# Surrogate-model predictions for materials that may not exist

Calculations on a DyCl<sub>3</sub>(001) (Cmcm)/La<sub>2</sub>O<sub>2</sub>Te(101) (I4/mmm) junction with ML-r2SCAN+rVV10 yield an interface dipole of 1.1 eV.
With ML-r2SCAN+rVV10, we obtain for a Cu<sub>2</sub>SnTe<sub>3</sub>(010) (Imm2)/ZnPtF<sub>6</sub>(01-12) (R-3) junction an interface dipole of -2.1 eV.
Calculations on a BaSrTi<sub>2</sub>O<sub>6</sub>(100) (I4mm) [perovskite (110)]/As<sub>2</sub>Te<sub>3</sub>(001) (C2/m) junction with ML-r2SCAN+rVV10 yield an interface dipole of -0.4 eV.
With ML-r2SCAN+rVV10, we obtain for a CoGa(110) (Pm-3m)/TeO<sub>2</sub>(100) (P4<sub>1</sub>2<sub>1</sub>2) junction an interface dipole of 0.6 eV.
Calculations on a CaO(100) (Fm-3m)/FeS<sub>2</sub>(100) (Pa-3) junction with ML-r2SCAN+rVV10 yield an interface dipole of -0.5 eV.
Calculations on a Si<sub>3</sub>Ge(210) (P-4m2) [diamond structure (310)]/CuInSe<sub>2</sub>(110) (I-42d) junction with ML-r2SCAN+rVV10 yield an interface dipole of 0.3 eV.
With ML-r2SCAN+rVV10, we obtain for Fd-3m La2Zr2O7(110) on R-3m Bi2Se3(0001) an interface dipole of -0.2 eV.
Calculations on a LaGa<sub>2</sub>(10-12) (P6/mmm)/OsAl<sub>2</sub>(001) (I4/mmm) junction with ML-r2SCAN+rVV10 yield an interface dipole of 0.2 eV.
With ML-r2SCAN+rVV10, we obtain for a Cr(111) (Im-3m)/Pd<sub>3</sub>P<sub>2</sub>S<sub>8</sub>(0001) (P-3m1) junction an interface dipole of -1.8 eV.
Calculations on a BaCu<sub>2</sub>O<sub>2</sub>(100) (I4<sub>1</sub>/amd)/GdGaO<sub>3</sub>(001) (Pnma) junction with ML-r2SCAN+rVV10 yield an interface dipole of -1.3 eV.
Calculations on an Y<sub>3</sub>Al<sub>5</sub>O<sub>12</sub>(110) (Ia-3d)/Si(100) (Fd-3m) junction, coincidence cell 3 with ML-r2SCAN+rVV10 yield an interface dipole of -2.4 eV.
With ML-r2SCAN+rVV10, we obtain for F-43m ScNiBi(110) on P63/mmc MoSe2(0001), fit 2 an interface dipole of -0.5 eV.
With ML-r2SCAN+rVV10, we obtain for a Si<sub>3</sub>Ge(112) (P-4m2) [diamond structure (110)]/InGaN<sub>2</sub>(010) (Pmc2<sub>1</sub>) [wurtzite (10-10)] junction an interface dipole of 0.8 eV.
Calculations on a BaSnO<sub>3</sub>(110) (Pm-3m)/GeO<sub>2</sub>(110) (P4<sub>2</sub>/mnm) junction, coincidence cell 3 with ML-r2SCAN+rVV10 yield an interface dipole of -1.7 eV.
With ML-r2SCAN+rVV10, we obtain for a BaAgSb(10-12) (P6<sub>3</sub>/mmc)/Ba<sub>3</sub>V<sub>2</sub>O<sub>8</sub>(01-12) (R-3m) junction an interface dipole of 0.9 eV.
Calculations on an InNbO<sub>4</sub>(110) (P2/c)/C(111) (Fd-3m) junction, coincidence cell 2 with ML-r2SCAN+rVV10 yield an interface dipole of -0.9 eV.